Formula	Theory	Remark	Mass density [g/cc]
amorphous Co84Nb11Al5	ML-r2SCAN	a learned potential made the glass	8.61
amorphous La29Sn9Se62	ML-r2SCAN+rVV10	a learned potential made the glass	5.72
a-TiO₂-GeO₂-Ta₂O₅ (38.1 mol% GeO₂ and 19 mol% Ta₂O₅, balance TiO₂)	ML-r2SCAN+rVV10	a learned potential made the glass	5.22
a-Bi₂O₃-SrO-La₂O₃-Nb₂O₅ (35.7 mol% Bi₂O₃, 14 mol% La₂O₃ and 5.4 mol% Nb₂O₅, balance SrO)	ML-r2SCAN+rVV10	a learned potential made the glass	6.55
a-Bi₄₄Sb₂₉Se₂₇	ML-r2SCAN+rVV10	a learned potential made the glass	6.81
a-SnO₂-In₂O₃-Ga₂O₃-HfO₂ (25 mol% In₂O₃, 13.9 mol% Ga₂O₃ and 9.7 mol% HfO₂, balance SnO₂)	ML-r2SCAN+rVV10	a learned potential made the glass	6.71
amorphous Ta₅₉La₂₇Ni₁₄ alloy	ML-r2SCAN	a learned potential made the glass	11.52
a-Ge₄₉Te₄₄As₇	ML-r2SCAN+rVV10	a learned potential made the glass	5.46
a-ZrO₂-Al₂O₃-HfO₂ (19.2 mol% HfO₂ and 13 mol% Al₂O₃, balance ZrO₂)	ML-r2SCAN+rVV10	a learned potential made the glass	5.83
amorphous Y45Al43Si12 oxynitride with 20% N	ML-r2SCAN+rVV10	a learned potential made the glass	4.10
a-Al₂O₃-SiO₂-MgO (34.2 mol% Al₂O₃ and 13.4 mol% MgO, balance SiO₂)	ML-r2SCAN+rVV10	a learned potential made the glass	2.75
a-Sb₄₉Si₁₈Zr₁₈As₁₅	ML-r2SCAN+rVV10	a learned potential made the glass	5.80
amorphous Ga75Si25 oxide	ML-r2SCAN+rVV10	a learned potential made the glass	4.31
a-ZnO-CaO-In₂O₃-Ga₂O₃ (21.5 mol% CaO, 3.8 mol% In₂O₃ and 3.8 mol% Ga₂O₃, balance ZnO)	ML-r2SCAN+rVV10	a learned potential made the glass	5.05
amorphous Te56Ti31Ni7Bi6 oxide	ML-r2SCAN+rVV10	a learned potential made the glass	5.27
a-Ga₂O₃-ZrO₂ (43.8 mol% ZrO₂, balance Ga₂O₃)	ML-r2SCAN+rVV10	a learned potential made the glass	5.26
a-Se₅₃In₁₈Te₁₅Sb₁₄	ML-r2SCAN+rVV10	a learned potential made the glass	5.40
amorphous Si40La31P22Ti7 oxide	ML-r2SCAN+rVV10	a learned potential made the glass	3.88
amorphous Ca55Fe45 oxynitride with 47% N	ML-r2SCAN+rVV10	a learned potential made the glass	3.79
amorphous Ni₇₃Si₁₅Cu₁₂ alloy	ML-r2SCAN	a learned potential made the glass	8.35
a-In₂O₃-WO₃-SnO₂ (25 mol% WO₃ and 18.8 mol% SnO₂, balance In₂O₃)	ML-r2SCAN+rVV10	a learned potential made the glass	6.93
a-SiO₂-GeO₂-K₂O (28.2 mol% GeO₂ and 13 mol% K₂O, balance SiO₂)	ML-r2SCAN+rVV10	a learned potential made the glass	2.68
a-Y₂O₃-WO₃-ZrO₂-B₂O₃ (28.3 mol% Y₂O₃, 26.3 mol% ZrO₂ and 3.3 mol% B₂O₃, balance WO₃)	ML-r2SCAN+rVV10	a learned potential made the glass	5.78
a-Al₀.₅₁Si₀.₄₉O₁.₃₆N₀.₂₆	ML-r2SCAN+rVV10	a learned potential made the glass	2.79
a-HfO₂-SiO₂-Y₂O₃ (29.9 mol% SiO₂ and 3.1 mol% Y₂O₃, balance HfO₂)	ML-r2SCAN+rVV10	a learned potential made the glass	7.08
amorphous Ta₂O₅-doped HfO₂ (14.9 mol% Ta₂O₅)	ML-r2SCAN+rVV10	a learned potential made the glass	9.10
amorphous Si71Bi29 oxynitride with 51% N	ML-r2SCAN+rVV10	a learned potential made the glass	4.65
a-Si₀.₅Hf₀.₅O₁.₀₂N₀.₆₅	ML-r2SCAN+rVV10	a learned potential made the glass	6.41
amorphous Sn71Nb18As11 oxide	ML-r2SCAN+rVV10	a learned potential made the glass	5.93
melt-quenched amorphous Si0.78B0.22OxNy (N/(N+O) = 0.05)	ML-r2SCAN+rVV10	a learned potential made the glass	2.16
a-Se₄₉S₂₈Si₂₃	ML-r2SCAN+rVV10	a learned potential made the glass	2.99
amorphous Zr73Hf15Ta8Si4 oxynitride with 77% N	ML-r2SCAN+rVV10	a learned potential made the glass	6.56